Estimates, from a fitted model

# ML-estimated band gap [eV]; ML-estimated relative permittivity; ML-estimated enthalpy of formation [eV/atom]; ML-estimated high-frequency dielectric constant; ML-estimated total thermal conductivity [W/(m K)]
Ba2CdSe6Te: 1.68, 15.8, -1.08, 7.6, 0.54
Ag3AsC18Cr3S22: 1.79, 6.6, 0.08, 4.94, 1.82
Ga1.5Cu0.3S2.7: 2.48, 9.1, -0.87, 5.6, 3.37
GeSe1.94S0.06: 2.34, 9.3, -0.34, 6.3, 1.98
Sr(GaSe2)2: 2.93, 9.7, -1.23, 5.7, 1.43
Fe1.92Al0.08O3: 2.23, 21.6, -1.77, 6.4, 9.0
Al4GeTe7: 1.62, 13.6, -0.55, 7.8, 1.15
K0.3ScAg0.7O2 (R-3m): 3.85, 13.2, -2.66, 4.55, 3.92
Ga2Se4Sn: 1.84, 18.3, -0.63, 8.3, 1.12
NiSe0.98Te0.02: 0.13, 19.4, -0.39, 16.4, 8.3
Br2Pt: 1.87, 6.1, -0.32, 5.9, 3.78
RbBa2SnIO4: 3.65, 10.2, -2.39, 3.42, 1.19
Zn0.15Hg0.85Te: 0.14, 18.5, -0.21, 12.5, 0.89
PbAsS3: 1.86, 33.7, -0.30, 8.4, 0.78
Sb1.99Ni0.01S3: 1.69, 80, -0.28, 12.2, 1.21
Ba2InP7Pt3O27: 2.57, 7.1, -2.18, 3.31, 2.82
Zn0.6Cd2.4Sb2: 0.36, 26.2, -0.08, 18.6, 1.16
Pb4.8Sr0.2Si2SO12: 3.78, 22.6, -1.93, 3.77, 1.19
Br4CdGa: 3.79, 7.3, -1.04, 3.60, 0.75
YbVSe4: 0.54, 16.5, -1.13, 10.6, 1.25
Fe0.03Mg2.97Sb1.5Bi0.49Te0.01: 0.43, 29.2, -0.45, 13.1, 1.19
KMg0.01Hg0.99SbS3: 2.16, 18.0, -0.61, 6.1, 0.57
Ag5AsCl2S4: 2.08, 11.6, -0.29, 5.7, 0.225
Cd3As0.93P1.07: 0.23, 24.1, -0.20, 15.2, 1.80
Ni0.5Mg0.5I2: 2.21, 6.9, -0.70, 4.86, 1.17
Ba2As1.1Bi0.9Se5: 1.22, 34.7, -1.16, 9.6, 0.484
O12TeYb6: 3.84, 15.8, -3.29, 3.94, 3.30
Ag2O4SnSr: 2.21, 11.1, -1.57, 4.36, 2.23
Br2Cl4HfRb2 (Fm-3m, cubic): 4.43, 7.9, -2.17, 2.94, 0.67
ClHo6LaO10: 5.61, 14.4, -3.84, 3.72, 2.48
Na0.13Ti0.87O2: 3.21, 29.9, -3.17, 4.86, 2.90
K0.9Na0.1AsSe2: 1.89, 12.6, -0.66, 5.9, 0.80